Values estimated by a neural network for possibly hypothetical materials

Calculations on non-crystalline Se-Ge-Sb-Ga (36 at.% Ge, 13 at.% Sb and 13 at.% Ga, balance Se) with ML-r2SCAN with HSE06's shift (remark: a learned potential made the glass; this method failed a lab check) yield a predicted optical band gap (Tauc) of 0.64 eV.
With ML-r2SCAN+rVV10, we obtain for non-crystalline Al-Ta-Te-O (cation ratio Al:Ta:Te = 66:23:11) (remark: a learned potential made the glass) a Young's modulus of 120 GPa.
With ML-r2SCAN, we obtain for La3GaO in Cmcm a ΔHf of -1.48 eV/atom.
With ML-r2SCAN+rVV10, we obtain for the hexagonal FeSn(0001)/β-Ta2N(10-10) interface (remark: this method failed a lab check) a work of separation (WoS) of 3.58 J/m^2.
Calculations on Sc16Pb15TiO56 in R-3m with ML-HSE06 yield a predicted energy gap of 2.81 eV.
With an ML model of the study of adsorption in HSE06+D4 (starting from r2SCAN's structures), we obtain for the (11-22) surface of TiNb3 in P312 a ΔE_O* (HSE06+D4) of -3.16 eV.
Calculations on the (100) surface of ZrNbTe4 in P21/c with ML-r2SCAN yield a meta-GGA (r2SCAN) adsorption energy for *S of 0.11 eV.
With ML-r2SCAN+rVV10 with HSE06 band edges, we obtain for the monoclinic Ni3Sn4(001)/trigonal Pr2O2Se(0001) interface (remark: this method failed a lab check; 4f levels left out) a barrier height ΦBn of 1.28 eV.
With ML-r2SCAN, we obtain for Ta4WN4 in P4/nmm a predicted energy gap of 0.00 eV.
Calculations on non-crystalline La34.6Ba8.1B4.7O23.7N28.9 with ML-r2SCAN+rVV10 (remark: a learned potential made the glass) yield a Young's modulus of 55 GPa.
Calculations on the neutral Te vacancy in VTe8As in P4/ncc (Te-rich) with ML-r2SCAN+rVV10 yield a formation energy of 0.71 eV.
With ML-r2SCAN+rVV10, we obtain for the NaTaO3(001)–Zr(0001) interface (remark: this method failed a lab check) an interfacial cleavage energy of 2.33 J/m^2.